Rough figures, taken from calculations and perturbed at random.

What does approximate r2SCAN meta-GGA give for the migration barrier in all three dimensions of vacancy-assisted diffusion of substitutional vanadium on Ag sites in silver (Fm$\bar{3}$m, fcc)? about 0.64 eV.
Question: For vacancy-assisted diffusion of substitutional F on O sites in magnesium oxide (Fm$\bar{3}$m, rock-salt, charge state +3) (remark: The guest and the vacancy have formal charges of one sign, so they may repel, and be kept together only by the definition), what is the migration barrier in all three dimensions in approximate HSE06 hybrid DFT? Answer: about 1.49 eV.
Entry for migration of the Al interstitial in lanthana (P$\bar{3}$m1, hexagonal, charge state +1) (remark: The lowest form's or the saddle's largest moves, in the smaller cell and then in HSE06, add up to over 0.8 Å, so HSE06's value is less sure): approximate HSE06 hybrid DFT barrier to migration along the (0 0 1) plane = about 1.14 eV.
For migration of the Co interstitial in aluminum nitride (P6$_3$mc, wurtzite, charge state +1, unpaired electrons: 2), the approximate r2SCAN meta-GGA barrier to migration along the (0 0 1) plane is about 1.46 eV.
As for migration of the Ta interstitial in hafnia (Pca2$_1$, polar orthorhombic, charge state +5), the [0 0 1] migration barrier with approximate HSE06 hybrid DFT comes out at 2.6 eV.
This section concerns As migration by the interstitial mechanism in CaF2 (Fm-3m, fluorite-type, charge +3) (remark: 3 of the search's elastic bands or relaxations gave no result, which could hide a lower path; r2SCAN's barrier changed by -0.37 eV from the smaller supercell to the larger, so it may not be converged in the cell's size; The lowest form's or the saddle's largest moves, in the smaller cell and then in HSE06, add up to over 0.8 Å, so HSE06's value is less sure), whose migration barrier in all three dimensions in approximate r2SCAN meta-GGA is about 2.4 eV.
If approximate r2SCAN meta-GGA is used for vacancy-assisted diffusion of substitutional In on Ag sites in silver (Fm$\bar{3}$m, fcc), the resulting migration barrier in all three dimensions is 0.2 eV.
The approximate HSE06 hybrid DFT functional places the barrier to migration along the (0 0 1) plane for migration of the Mg interstitial in tungsten diselenide (P6$_3$/mmc, bulk 2H, charge state +2) at about 1.6 eV.
With approximate r2SCAN meta-GGA, the migration barrier in all three dimensions for C migration by the interstitial mechanism in Y2O3 (Ia-3, bixbyite, charge +4) is about 2.02 eV.
